# Neural-network predictions for real and hypothetical materials (not simulated directly)

According to ML-r2SCAN+U, W(AsO3)(AsO4) (P3) (remark: without LO-TO splitting) has a highest Γ-point phonon frequency of 1025 cm^-1.
At the ML-DFT (r2SCAN) level, CdZnS₂ (cadmium zinc sulfide) (Pmc2₁) (remark: without LO-TO splitting) shows a highest Γ-point phonon frequency of 322 cm^-1.
According to ML-r2SCAN+rVV10, NaTlSn₂Br₃Cl₃ (R3) (remark: without LO-TO splitting) has a highest Γ-point phonon frequency of 227 cm^-1.
According to ML-DFT (r2SCAN), Ti4Be5Si3 (P2/m) (remark: without LO-TO splitting) has a highest Γ-point phonon frequency of 696 cm^-1.
At the ML-r2SCANh level, Ag₃Bi₅Ru₄O₁₉ (silver bismuth ruthenium oxide) (I4/mcm) (remark: without LO-TO splitting) shows a highest Γ-point phonon frequency of 733 cm^-1.
At the ML-DFT (r2SCAN) level, HgPdF₆ (mercury palladium fluoride) (R3̄) (remark: without LO-TO splitting) shows a highest Γ-point phonon frequency of 584 cm^-1.
At the ML-r2SCAN+rVV10 level, AgAs₁₅ (silver arsenide) (P1̄) (remark: without LO-TO splitting) shows a highest Γ-point phonon frequency of 274 cm^-1.
According to ML-r2SCAN+rVV10, Cs3In2F9 (P63/mmc) (remark: without LO-TO splitting) has a highest Γ-point phonon frequency of 547 cm^-1.
According to ML-DFT (r2SCAN), Ba₈ScRh₇F₄₀ (barium scandium rhodium fluoride) (P1̄) (remark: without LO-TO splitting) has a highest Γ-point phonon frequency of 601 cm^-1.
According to ML-DFT (r2SCAN), the Sc-Ir compound ScIr₄ (R3̄m) (remark: without LO-TO splitting) has a highest Γ-point phonon frequency of 250 cm^-1.
At the ML-hybrid DFT (HSE06) level, calcium orthostannate (Pbam) (remark: without LO-TO splitting) shows a highest Γ-point phonon frequency of 634 cm^-1.
According to ML-DFT (r2SCAN), Tl₂Fe₂O₇ (thallium iron oxide) (Fd3̄m) (remark: without LO-TO splitting) has a highest Γ-point phonon frequency of 592 cm^-1.
At the ML-r2SCANh level, Zn2SnSiN4 (Pmn21) (remark: without LO-TO splitting) shows a highest Γ-point phonon frequency of 855 cm^-1.
According to ML-DFT (r2SCAN), K₂SnSi₆O₁₅ (I4̄2m) (remark: without LO-TO splitting) has a highest Γ-point phonon frequency of 1187 cm^-1.
At the ML-r2SCAN+rVV10 level, double perovskite La₂MgSnO₆ (remark: without LO-TO splitting) shows a highest Γ-point phonon frequency of 660 cm^-1.
According to ML-r2SCANh, RaTi₂O₅ (radium titanium oxide) (Pnma) (remark: without LO-TO splitting) has a highest Γ-point phonon frequency of 908 cm^-1.